These calculated values have been blurred a little, so none is exact

formula	space group	case	theory	result
h-BN	P63/mmc	O(N)-C(B)	approximate HSE	binding energy for Fermi level at the conduction band minimum (> 0 is attractive) 2.22 eV
bixbyite In2O3	Ia-3	Al on In's site next to Zr on In's site	approximate HSE	binding energy for Al(In)[0] + Zr(In)[+] → (Al(In)-Zr(In))[+] (> 0 is attractive) 0.44 eV
α-Al2O3	-	O(i)-Y(Al)	approximate HSE	binding energy for neutral pair from neutral constituents (> 0 is attractive) 0.37 eV
wurtzite GaN	-	Sc(Ga)-Fe(Ga)	approximate HSE	binding energy for Fe(Ga)[0] + Sc(Ga)[0] → (Fe(Ga)-Sc(Ga))[0] (> 0 is attractive) -0.16 eV
baddeleyite-type HfO2	-	Mg(Hf)-Ba(Hf)	approximate HSE	binding energy for Ba(Hf)[2-] + Mg(Hf)[2-] → (Ba(Hf)-Mg(Hf))[4-] (> 0 is attractive) -0.05 eV
zinc-blende GaAs	F-43m	Cu on Ga's site next to Zn on Ga's site	approximate HSE	binding energy for Cu(Ga)[0] + Zn(Ga)[-] → (Cu(Ga)-Zn(Ga))[-] (> 0 is attractive) -0.35 eV
2H-WSe2	P63/mmc	Mo on W's site next to a vacancy of Se	approximate HSE	binding energy for Fermi level in the middle of the gap (> 0 is attractive) 0.1 eV